Properties predicted by machine learning for materials that may not exist (not calculations)

HfSiS$_{4}$ (space group P$\bar{3}$m1, #164) / ML-r2SCAN, quasi-harmonic to first order / r²SCAN orientation-averaged coefficient of linear thermal expansion at 300 K 11.5 ppm/K